Within an ML model of the study of adsorption in HSE06+D4 (starting from r²SCAN's structures), the rhombohedral Pd4Ga(0001) surface (space group R-3m) is found to have a HSE06+D4 adsorption energy of sulfur of -1.66 eV.
The (101) surface of CoRh2Ir9 (space group P4/mmm) was studied in ML-r²SCAN+rVV10, where its electron work function equals 5.02 eV.
Within ML-r2SCAN meta-GGA, TiMnSi4 (space group P2) is found to have a predicted band gap of 0.00 eV.
The point defect Ba_Ag in orthorhombic BaAgP3O9 (space group P212121) (defect formation energy minimized over growth conditions) was studied in ML-r²SCAN with HSE06 band edges (remark: further charges may be stable), where its formation energy for EF in the middle of the band gap equals 1.98 eV.
Within ML-r2SCAN meta-GGA, amorphous SiO2/HfO2 with a mixed-oxide dipole layer (50% Ac, 50% Y) (remark: a learned potential made the glass; this method failed a lab check; the HfO2 is largely crystalline) is found to have a ΔVth of -0.519 V.
Within ML-r²SCAN+rVV10 with HSE06 band edges, tetragonal RbAgO (110) on rhombohedral NdAlO3 (01-12), lattice match 3 (remark: 4f levels left out) is found to have a VBM of RbAgO relative to NdAlO3 of 0.00 eV.
Within ML-r2SCAN meta-GGA, Ca3Pt2Ge4 (space group I-4m2) is found to have a plasma frequency ωp of 3.36 eV.
TaPt2 deposited on Cd2SeTe (001) was studied in ML-r2SCAN meta-GGA, where its interface energy equals 1.21 J/m2.
the tetragonal Sc12Sn2Se5O5(102) surface (space group I4/mmm) was studied in ML-r2SCAN meta-GGA, where its electron work function equals 3.15 eV.
triclinic Cs4PrNd3Se8 (space group P-1) was studied in ML-r²SCAN+rVV10, where its effective mass of electrons equals 0.54 m_e.
Within ML-HSE06 hybrid DFT, the rhombohedral K3Cr(OH)6(10-11) surface (space group R-3c) (from the bulk band edges) is found to have an ionization potential (IP) of 4.50 eV.
the interface of Al0.875Ga0.125As0.0625P0.9375 with Al0.6875Ga0.3125P, strained to GaP (001) was studied in ML-HSE06 + spin-orbit coupling (remark: this method failed a lab check), where its VBM of Al0.875Ga0.125As0.0625P0.9375 relative to Al0.6875Ga0.3125P equals -0.05 eV.